Rough figures, taken from calculations and perturbed at random

Formula, Symmetry, System, Functional, Remark, Binding energy (Fermi level at the valence band's top) [eV]
InGaZnO4, P2/m, "Si_Ga-V_In complex, an ordered alloy", approximate HSE06, Si_Ga–v_In(+2) can rearrange into a lower defect; the host may rearrange around Si_Ga–v_In(+2); a lower state of Si_Ga–v_In(+2) may be missing; Si_Ga–v_In can rearrange into a lower defect; the host may rearrange around v_In(0), 0.66